Surrogate-model predictions for real and hypothetical materials (not calculations)

Q: What does ML-DFT-r2SCAN give for Ti4P3 in contact with In2AsP(001)?
A: The interfacial energy per unit area (γ_int) is 0.68 J/m².

Task: estimate the ML-DFT-r2SCAN result for MgIn in contact with diamond(110).
Answer: interfacial energy per unit area (γ_int) 3.82 J/m²

Task: estimate the ML-DFT-r2SCAN result for TiIr3 in contact with AlGaN2(000-1).
Answer: interfacial energy per unit area (γ_int) 1.73 J/m²

Task: estimate the ML-DFT-r2SCAN result for W2B on GaN(10-10).
Answer: interfacial energy per unit area (γ_int) 2.55 J/m²

Task: estimate the ML-DFT-r2SCAN result for TaNi3 in contact with diamond(111).
Answer: interfacial energy per unit area (γ_int) 3.45 J/m²

Q: What does ML-DFT-r2SCAN give for La4Rh3 in contact with ZnO(0001)?
A: The interfacial energy per unit area (γ_int) is -3.69 J/m².

Task: estimate the ML-DFT-r2SCAN result for CuAl2 in contact with GaN(10-10).
Answer: interfacial energy per unit area (γ_int) -0.04 J/m²

Q: What does ML-DFT-r2SCAN give for TaNi3 in contact with AlGaSb2(110)?
A: The interfacial energy per unit area (γ_int) is 0.75 J/m².

Task: estimate the ML-DFT-r2SCAN result for Sc3RuC4 in contact with O-terminated diamond(100).
Answer: interfacial energy per unit area (γ_int) -4.89 J/m²

Task: estimate the ML-DFT-r2SCAN result for LaTe on InGaAs2(001).
Answer: interfacial energy per unit area (γ_int) -0.05 J/m²

Q: What does ML-DFT-r2SCAN give for Rh in contact with GaAs(100)?
A: The interfacial energy per unit area (γ_int) is 0.03 J/m².

Q: What does ML-DFT-r2SCAN give for Yb in contact with ZnO(0001)?
A: The interfacial energy per unit area (γ_int) is -7.10 J/m².

Task: estimate the ML-DFT-r2SCAN result for WIr3 on CdSe(0001).
Answer: interfacial energy per unit area (γ_int) 1.66 J/m²

Task: estimate the ML-DFT-r2SCAN result for Nb3Se4 in contact with GaAs(100).
Answer: interfacial energy per unit area (γ_int) 0.83 J/m²

Q: What does ML-DFT-r2SCAN give for Pt3Sn on diamond(111)?
A: The interfacial energy per unit area (γ_int) is 3.69 J/m².

Task: estimate the ML-DFT-r2SCAN result for ZrNi2Si2 in contact with AlGaSb2(110).
Answer: interfacial energy per unit area (γ_int) 1.10 J/m²

Task: estimate the ML-DFT-r2SCAN result for WSi2 on ZnO(0001).
Answer: interfacial energy per unit area (γ_int) -0.26 J/m²

Task: estimate the ML-DFT-r2SCAN result for YB2 in contact with AlGaN2(10-10).
Answer: interfacial energy per unit area (γ_int) 1.10 J/m²

Task: estimate the ML-DFT-r2SCAN result for ZrCr2 in contact with ZnO(0001).
Answer: interfacial energy per unit area (γ_int) -3.40 J/m²

Task: estimate the ML-DFT-r2SCAN result for V3Rh on AlGaSb2(110).
Answer: interfacial energy per unit area (γ_int) 0.81 J/m²

Task: estimate the ML-DFT-r2SCAN result for Dy in contact with InAlP2(110).
Answer: interfacial energy per unit area (γ_int) -3.08 J/m²

Q: What does ML-DFT-r2SCAN give for Tl in contact with AlGaN2(0001)?
A: The interfacial energy per unit area (γ_int) is 1.60 J/m².

Task: estimate the ML-DFT-r2SCAN result for Ir2Si in contact with CdSe(000-1).
Answer: interfacial energy per unit area (γ_int) 1.22 J/m²

Q: What does ML-DFT-r2SCAN give for ZrGe2 in contact with ZnTe(110)?
A: The interfacial energy per unit area (γ_int) is 0.62 J/m².